Approximate values from a learned model for real and hypothetical materials (not first-principles results):

## B in Al at 850 K
ML-r2SCAN meta-GGA results
Gibbs free energy of grain boundary segregation: -0.8 eV

## Cd dissolved in Ni at 800 K
ML-r2SCAN meta-GGA results
Gibbs free energy of grain boundary segregation: -0.7 eV

## Sr dissolved in Pd at 550 K
ML-r2SCAN meta-GGA results
Gibbs free energy of grain boundary segregation: -1.1 eV

## Br dissolved in Ni at 550 K
ML-r2SCAN meta-GGA results
Gibbs free energy of grain boundary segregation: -1.3 eV

## Ru dissolved in Ni at 900 K
ML-r2SCAN meta-GGA results
Gibbs free energy of grain boundary segregation: -0.2 eV

## V dissolved in Mo at 900 K
ML-r2SCAN meta-GGA results
Gibbs free energy of grain boundary segregation: 0.0 eV

## F dissolved in Co at 800 K
ML-r2SCAN meta-GGA results
Gibbs free energy of grain boundary segregation: -1.3 eV

## Re dissolved in Mo at 750 K
ML-r2SCAN meta-GGA results
Gibbs free energy of grain boundary segregation: -0.3 eV